Task: estimate the ML-r2SCAN meta-GGA result for Sc6RhIn5 (space group Cmmm).
Answer: estimated energy gap 0.00 eV